# Values estimated by a neural network for possibly hypothetical materials (not first-principles results)

ML-DFT (r2SCAN) run on Nb4Au2ON in P-3m1 finished: reflectance (λ = 633 nm) = 57.2 %
ML-r2SCAN+rVV10 run on GeIr3Pd2S12 in R3 finished: reflectance (λ = 633 nm) = 38.4 %
ML-DFT (r2SCAN) run on Ba2InN in Cmcm finished: reflectance (λ = 633 nm) = 41.7 %
ML-DFT (r2SCAN) run on BaMg2AuGa in I4mm finished: reflectance (λ = 633 nm) = 64.5 %
ML-DFT (r2SCAN) run on La2In5Ga5 in P4/mmm finished: reflectance (λ = 633 nm) = 73.5 %
ML-DFT (r2SCAN) run on La3MgIn2 in P-3m1 finished: reflectance (λ = 633 nm) = 57.5 %
ML-DFT (r2SCAN) run on CaMg3Al8 in P3m1 finished: reflectance (λ = 633 nm) = 77.7 %
ML-DFT (r2SCAN) run on Nd2Sc3B4Ir3 in P-6 finished: reflectance (λ = 633 nm) = 49.1 %
ML-DFT (r2SCAN) run on TiCuRhSc in Pmmm finished: reflectance (λ = 633 nm) = 50.5 %
ML-DFT (r2SCAN) run on Pr4Mg5Zr4Zn5Bi2 in Cmcm finished: reflectance (λ = 633 nm) = 54.0 %
ML-DFT (r2SCAN) run on Hf6Ti5Zn4Ru3 in Pmc21 finished: reflectance (λ = 633 nm) = 55.4 %
ML-DFT (r2SCAN) run on Sc4Cu3Ni3Sb8 in Pmmm finished: reflectance (λ = 633 nm) = 53.4 %
ML-DFT (r2SCAN) run on BaCu2Y2 in C2/m finished: reflectance (λ = 633 nm) = 58.0 %
ML-DFT (r2SCAN) run on CaNi2Zn4 in I4/mmm finished: reflectance (λ = 633 nm) = 51.2 %
ML-DFT (r2SCAN) run on Ti3Bi4B12W in C2/m finished: reflectance (λ = 633 nm) = 53.5 %
ML-DFT (r2SCAN) run on Fe3Co4Pt6W2 in Amm2 finished: reflectance (λ = 633 nm) = 62.5 %